compound  symmetry  system  functional  remark  result
Nb$_5$Sn$_3$GeSb$_3$  I4/mcm  -  ML-DFT-PBEsol  -  bulk modulus B$_0$ 136 GPa
In0.25Ga0.75As0.0625Sb0.9375/Hg0.3125Zn0.6875Se0.6875Te0.3125 on Al0.5Ga0.5As0.25Sb0.75(001)  -  -  ML-HSE06 + spin-orbit coupling  this method failed a lab check  E$_v$(In$_{0.25}$Ga$_{0.75}$As$_{0.0625}$Sb$_{0.9375}$) - E$_v$(Hg$_{0.3125}$Zn$_{0.6875}$Se$_{0.6875}$Te$_{0.3125}$) 1.0 eV
ordered Na$_{0.25}$Li$_{2.75}$P  P3m1  -  ML-DFT-r2SCAN  -  high-frequency dielectric constant ε$_∞$ 6.2
glassy Si$_{11}$Sb$_{31}$Te$_{58}$ (at.%)  -  -  an ML model of a learned potential  -  density ρ 5.4 g/cm³
CdF$_2$(110)/La$_3$TaO$_7$(001) heterojunction  -  -  ML-r²SCAN+rVV10 with HSE06 band edges  -  E$_v$(CdF$_2$) - E$_v$(La$_3$TaO$_7$) -2.6 eV
Rb$_2$HfO$_3$  Cmcm  -  ML-HSE06 with spin-orbit coupling where it matters, over all directions  -  electron effective mass m* 0.5 m₀
GeSn (Sn content 12.5%)/Al$_{0.5625}$Ga$_{0.4375}$As$_{0.9375}$P$_{0.0625}$ heterostructure grown on Ge(110)  -  -  ML-HSE06 + spin-orbit coupling  this method failed a lab check  E$_v$(Ge$_{0.875}$Sn$_{0.125}$) - E$_v$(Al$_{0.5625}$Ga$_{0.4375}$As$_{0.9375}$P$_{0.0625}$) 1.3 eV
Zr2ScB2  Cmmm  (201) surface  ML-DFT-r2SCAN  -  specific surface energy 2.0 J/m^2